Machine-learning estimates, not calculations

formula  system  method  E_bind (positive if bound) for E_F at midgap [eV]
4H-SiC  Li at an interstitial site adjacent to substitutional Al on the Si site  ML-HSE06  0.76